# Properties predicted by machine learning for possibly hypothetical materials

1. crystalline Mo3Pd gate on a-Al2O3: ML-DFT (r2SCAN) (remark: a learned potential made the glass; this method failed a lab check) effective work function 4.4 eV
2. largely disordered BeTa gate on a-Al2O3: ML-DFT (r2SCAN) (remark: a learned potential made the glass; this method failed a lab check) effective work function 3.8 eV
3. crystalline Mo3TaC4 on amorphous ZrO2: ML-DFT (r2SCAN) (remark: a learned potential made the glass; this method failed a lab check) effective work function 4.1 eV
4. LuSn gate on a-ZrO2: ML-DFT (r2SCAN) (remark: a learned potential made the glass; this method failed a lab check) effective work function 3.6 eV
5. CaRu gate on a-HfSiO4: ML-DFT (r2SCAN) (remark: a learned potential made the glass; this method failed a lab check) effective work function 3.7 eV
6. HfPt on amorphous HfSiO4 with 2 O/nm² between them: ML-DFT (r2SCAN) (remark: a learned potential made the glass; this method failed a lab check) effective work function 4.1 eV
7. largely disordered AlHf on amorphous Al2O3: ML-DFT (r2SCAN) (remark: a learned potential made the glass; this method failed a lab check) effective work function 3.6 eV
8. largely disordered Zr3Ir gate on a-Al2O3: ML-DFT (r2SCAN) (remark: a learned potential made the glass; this method failed a lab check) effective work function 3.6 eV
9. crystalline RuVC2 gate on a-Al2O3, with 7 O/nm² at the interface: ML-DFT (r2SCAN) (remark: a learned potential made the glass; this method failed a lab check) effective work function 5.0 eV
10. HfTi gate on a-ZrO2: ML-DFT (r2SCAN) (remark: a learned potential made the glass; this method failed a lab check) effective work function 3.7 eV
11. trinickel aluminide gate on a-Al2O3, with 7 O/nm² at the interface: ML-DFT (r2SCAN) (remark: a learned potential made the glass; this method failed a lab check) effective work function 5.4 eV
12. Cu3Ca gate on a-Al2O3: ML-DFT (r2SCAN) (remark: a learned potential made the glass; this method failed a lab check) effective work function 3.4 eV
13. Pt3Ba gate on a-ZrO2: ML-DFT (r2SCAN) (remark: a learned potential made the glass; this method failed a lab check) effective work function 3.9 eV
14. crystalline Pt3Rh gate on a-ZrO2: ML-DFT (r2SCAN) (remark: a learned potential made the glass; this method failed a lab check) effective work function 5.2 eV
15. crystalline cadmium gate on a-HfSiO4, with 2 O/nm² at the interface: ML-DFT (r2SCAN) (remark: a learned potential made the glass; this method failed a lab check) effective work function 5.0 eV
16. SiOs gate on a-ZrO2: ML-DFT (r2SCAN) (remark: a learned potential made the glass; this method failed a lab check) effective work function 4.1 eV